# Output of a DFT surrogate for possibly hypothetical materials (not first-principles results)

Q: What does ML-r2SCAN give for Ir3Pt (space group I4/mmm)?
A: The shear elastic modulus is 190 GPa.